ML-r²SCAN gives ScV2O7F in P4/mbm, No. 127 (remark: without LO-TO splitting) a highest optical phonon frequency at Γ of 1148 cm^-1.

an ML model of a learned potential gives amorphous Si45La40Ti15 oxide a density ρ of 4.32 g/cm3.

ML-r²SCAN gives non-crystalline (Ga2O3)0.6(Ta2O5)0.24(Y2O3)0.16 (remark: a learned potential made the glass) a zero-frequency dielectric constant of 14.1.

ML-r2SCAN+rVV10 predicts that non-crystalline (SnO2)0.788(ZnO)0.176(Ga2O3)0.036 (remark: a learned potential made the glass) has a density ρ of 6.41 g/cm3.

ML-r²SCAN gives SmLaZn10 in Pmmm, No. 47 a bulk modulus of 84 GPa.

ML-r2SCAN with hybrid band edges predicts that the indium arsenide–a-Nb0.9Hf0.1O2.45 interface (remark: a learned potential made the glass; this method failed a lab check) has a conduction-band edge of Nb0.9Hf0.1O2.45 above that of InAs of 2.07 eV.

ML-HSE gives Rb vacancy in Rb3Ag3As2 in R-3m (remark: further charges may be stable) a charge-state transition level (0/-) referenced to the VBM of 0.11 eV.

ML-r2SCAN+rVV10 with HSE06 band edges predicts that dimolybdenum nitride (001) (I41/amd) on tin dioxide (110) (P42/mnm) (remark: this method failed a lab check) has a φBn of -0.33 eV.

ML-r2SCAN+U gives TaMoO4 in I41md an electron effective mass m* of 1.61 mₑ.

ML-r²SCAN predicts that the (001) surface of ordered Sn0.875Ge0.125Cr2O7 in P1, No. 1 has a surface energy per unit area of 0.46 J/m^2.

ML-DD-RSH-CAM predicts that the Sn_Sb defect in SbAsO4 in P21/m, No. 11 (remark: further charges may be stable) has a charge-state transition level (+/0) referenced to the VBM of 2.15 eV.

ML-r²SCAN gives Sr2Sb5AuO16 in Pnnm, No. 58 (remark: without LO-TO splitting) a highest optical phonon frequency at Γ of 815 cm^-1.

ML-r2SCAN+rVV10 gives C16H28N2O16S2 in P-1, No. 2 a hole mass of 11.4 mₑ.

ML-r2SCAN+rVV10 with HSE06 band edges predicts that ML tin selenide on an yttrium(10-10) electrode (remark: this method failed a lab check) has a φBn of 0.66 eV.

ML-r²SCAN predicts that crystalline Ag3Ni on amorphous ZrO2 with 7 O/nm² between them (remark: a learned potential made the glass) has an unrelaxed interfacial separation energy per unit area of 2.78 J/m^2.

ML-r²SCAN predicts that Ni3SiO2(PO4)2 in P21/m, No. 11 has an electron effective mass m* of 27.3 mₑ.